# Output of a DFT surrogate for real and hypothetical materials

Ga2GeTe (space group I-42d), C-for-Ge substitution, under the most favorable growth conditions for the defect | ML-r²SCAN+rVV10 with HSE06 band edges (remark: further charges may be stable) | formation energy with the Fermi level at midgap: 1.8 eV
HoZr3Co3 (space group P4/mmm) | ML-r²SCAN, quasi-harmonic to first order | r²SCAN orientation-averaged coefficient of linear thermal expansion at 300 K: 8 ppm/K
P63/mmc Sr(0001) on F-43m GaP(100), fit 2 | ML-r²SCAN+rVV10 with HSE06 band edges (remark: this method failed a lab check) | E_c − E_F at the interface: 1.2 eV
Ti2Pt3Si (space group P63/mmc) | ML-r2SCAN | plasma frequency ω_p: 2.5 eV
amorphous Sn0.8Ta0.2O2.1 gate dielectric on GaN | ML-r²SCAN with hybrid band edges (remark: a learned potential made the glass; this method failed a lab check) | conduction band offset (Sn0.8Ta0.2O2.1 relative to GaN): -0.6 eV
MgP2 (space group P43212), Ge-for-P substitution | ML-DD-RSH-CAM (remark: further charges may be stable) | acceptor level (−/0) above E_v: 1.3 eV
La6TiAl4Zn6 (space group P2), (0 1 1)-oriented surface | ML-r2SCAN | work function Φ: 3.0 eV
BeZn2CdSi8P8 (space group I-42m) | ML-r2SCAN | r2SCAN high-frequency relative permittivity: 11
AuLa (space group P4/mmm) | ML-r2SCAN | heat of formation: -0.8 eV per atom
Ta3AuN (space group Cmcm) | ML-r2SCAN | K_0: 251 GPa
NiMn2Al3 (space group P-3m1) | ML-r2SCAN | heat of formation: -0.4 eV per atom
orthorhombic Ni2Ge(001) deposited on tetragonal InGaAs2(001) [zincblende (100)] | ML-r²SCAN+rVV10 with HSE06 band edges (remark: this method failed a lab check) | E_c − E_F at the interface: 0.2 eV